# Neural-network predictions for materials that may not exist (not simulated directly)

ML-r2SCAN gives BaAu11Si in C2/m a plasma frequency of 4.42 eV.
ML-r2SCAN predicts that the Cu-In-Al compound Cu₃In₂Al₄ in Fmmm has a plasma frequency of 6.97 eV.
ML-r2SCAN gives Te3Pt26S3 in Fd-3m a plasma frequency of 2.68 eV.
ML-r2SCAN gives the Tm-Ta compound TmTa₂ in Cmcm a plasma frequency of 3.53 eV.
ML-r2SCAN predicts that the Ba-Pd-Ni compound Ba₃PdNi₂ in C2/m has a plasma frequency of 2.00 eV.
ML-r2SCAN+U gives Ba₂NiPtO₆ (barium nickel platinum oxide) in Fm-3m a plasma frequency of 1.52 eV.
ML-r2SCAN predicts that Ba₂Y₂Sc₂Ge₃Pt₁₃ in I4/mcm has a plasma frequency of 2.83 eV.
ML-r2SCAN predicts that CaPt₃B (calcium platinum boride) in P-6m2 has a plasma frequency of 4.30 eV.